Properties predicted by machine learning for possibly hypothetical materials:

tetragonal ZnGa2Te4(100) on top of orthorhombic CaSnO3(010)
functional: ML-r2SCAN+rVV10 with HSE06 band edges
valence band lineup (film measured from the substrate): 1.56 eV

ScNbIr2Sb2 [Pmn21], (010) surface, from the bulk band edges
functional: ML-DFT-r2SCAN
ionisation energy: 3.98 eV